Zr9Ga22Pd6Ru5 (P-3) by ML-r²SCAN -> visible light transmission (VLT) through a 10 nm film 19.7 %
AgCuGa2O4 (P-6m2), substitutional nitrogen on the oxygen site (N_O) by ML-HSE06 (remark: further charges may be stable) -> (1+/0) CTL below the CBM 1.89 eV